Machine-learning estimates, not calculations

Task: estimate the ML-r2SCAN+rVV10 result for α-Ti$_3$SiC$_2$(0001) on fcc Pt(110).
Answer: ideal work of separation (W$_{sep}$) 5.91 J/m^2

Q: What does ML-r2SCAN+rVV10 give for tetragonal BaAu$_2$O$_4$(100) on hexagonal MoTe$_2$(0001)?
A: The ideal work of separation (W$_{sep}$) is 0.62 J/m^2.

Task: estimate the ML-r2SCAN+rVV10 result for Au(111) in contact with orthorhombic perovskite-type CaTiO$_3$(100) (remark: this method failed a lab check: a work of adhesion's change between two substrates).
Answer: separation work 0.65 J/m^2

Q: What does ML-r2SCAN+rVV10 give for P4/mmm MnIr(110) on C2/c GdNbO4(010) (remark: this method failed a lab check: work of separation)?
A: The ideal work of separation (W$_{sep}$) is 1.62 J/m^2.

Task: estimate the ML-r2SCAN+rVV10 result for trigonal AgScSe$_2$(0001) on cubic GaAs(111)A.
Answer: ideal work of separation (W$_{sep}$) 1.11 J/m^2

Q: What does ML-r2SCAN+rVV10 give for tetragonal AgGaS$_2$(101) on hexagonal InGaO$_3$(11-20)?
A: The ideal work of separation (W$_{sep}$) is 1.01 J/m^2.

Task: estimate the ML-r2SCAN+rVV10 result for P-3m1 TiSe2(0001) on Fm-3m PtSn2(111).
Answer: ideal work of separation (W$_{sep}$) 0.56 J/m^2

Q: What does ML-r2SCAN+rVV10 give for hexagonal Sr(10-10) on cubic CoSi$_2$(110)?
A: The ideal work of separation (W$_{sep}$) is 2.29 J/m^2.

Q: What does ML-r2SCAN+rVV10 give for rhombohedral NiS(10-11) on SiO$_2$(101) (P4$_1$2$_1$2) (remark: this method failed a lab check: work of separation)?
A: The ideal work of separation (W$_{sep}$) is 1.79 J/m^2.

Q: What does ML-r2SCAN+rVV10 give for hexagonal NiSb(0001) on tetragonal ScVO$_4$(100) (remark: this method failed a lab check: work of separation)?
A: The ideal work of separation (W$_{sep}$) is 1.39 J/m^2.

Task: estimate the ML-r2SCAN+rVV10 result for P63/mcm Nb5N6(0001) on I4/mmm NbGa3(001).
Answer: ideal work of separation (W$_{sep}$) 2.22 J/m^2

Q: What does ML-r2SCAN+rVV10 give for Pm-3m Cu3Au(111) on Pm-3m Fe4N(110)?
A: The ideal work of separation (W$_{sep}$) is 2.92 J/m^2.